Machine-learning estimates for materials that may not exist.

a-P₁₆Se₈₄ by ML-r²SCAN+rVV10 (remark: a learned potential made the glass) → Young modulus 13 GPa
amorphous 41.8Ta₂O₅-36.1SiO₂-15.6Nb₂O₅-6.6Y₂O₃ (mol%) by ML-r²SCAN+rVV10 (remark: a learned potential made the glass) → Young modulus 79 GPa
amorphous 64SnO₂-18WO₃-18GeO₂ (mol%) by ML-r²SCAN+rVV10 (remark: a learned potential made the glass) → Young modulus 92 GPa
amorphous Zn37Ga34Al29 oxide by ML-r²SCAN+rVV10 (remark: a learned potential made the glass) → Young modulus 107 GPa
amorphous 64.8ZrO₂-23.5ZnO-11.7Nb₂O₅ (mol%) by ML-r²SCAN+rVV10 (remark: a learned potential made the glass) → Young modulus 119 GPa
amorphous 50SiO₂-33.7CaO-11.6Al₂O₃-4.7Na₂O (mol%) by ML-r²SCAN+rVV10 (remark: a learned potential made the glass) → Young modulus 74 GPa
a-Si₃₂Ga₆Se₆₂ by ML-r²SCAN+rVV10 (remark: a learned potential made the glass) → Young modulus 17 GPa
amorphous 51Ta₂O₅-49La₂O₃ (mol%) by ML-r²SCAN+rVV10 (remark: a learned potential made the glass) → Young modulus 85 GPa
amorphous Zn76La24 oxynitride with 53% N by ML-r²SCAN+rVV10 (remark: a learned potential made the glass) → Young modulus 85 GPa
a-Zn₄Sb₇Si₈₃Se₆ by ML-r²SCAN+rVV10 (remark: a learned potential made the glass) → Young modulus 86 GPa
a-La₀.₅₆Hf₀.₂₂Pb₀.₁₅Si₀.₀₇O₀.₈₅₂N₀.₄₇₉ by ML-r²SCAN+rVV10 (remark: a learned potential made the glass) → Young modulus 80 GPa
a-Sb₅₁In₁₈Se₃₁ by ML-r²SCAN+rVV10 (remark: a learned potential made the glass) → Young modulus 33 GPa